A machine-learned model estimated all of the following values to approximate the stated functional; they are not calculations or measurements. Some random noise has been added.

Estimated neutral-pair binding energy (positive when the pair is more stable than its separate neutral parts) for the first-neighbour pair formed by an extra vanadium atom between lattice sites and substitutional H on the O site in rutile GeO2 (estimated HSE06): 2.2 eV.
For antifluorite-type Na2O(111) coated with Mo(110), with N at 0.93 monolayer coverage at the boundary (remark: not checked against measurements), estimated r2SCAN gives the relaxed separation work as 0.22 J/m2.
For the nearest-neighbour pair of a single Ni interstitial and the P_O substitutional defect in BeO (P63mc), estimated HSE06 gives the binding energy (drop in energy from two distant neutral defects to one neutral pair) as about 6.37 eV.
The table lists the estimated r2SCAN+rVV10 separation energy per unit area (after relaxation, impurity kept on the side that minimizes the energy) for an overlayer of In(101) on baddeleyite-type ZrO2(111) with a sheet density of 6.1e14 F atoms per cm² at the buried interface (remark: this method failed a lab check: a work of adhesion's change between two substrates) as 1.5 J/m².
With estimated r2SCAN+rVV10, the relaxed interfacial work of separation for the Rh(111)/LiTaO3(10-10) (lithium niobate structure) stack with 3.6e14 N atoms per square centimetre between the layers (remark: this method failed a lab check: a work of adhesion's change between two substrates) is about 0.9 J/m2.
Here the binding energy (neutral pair relative to its separate neutral parts, positive if bound) for a single Si atom replacing O in the first coordination shell of an interstitial Cu atom in monoclinic ZrO2 is given by estimated HSE06 as 2.4 eV.
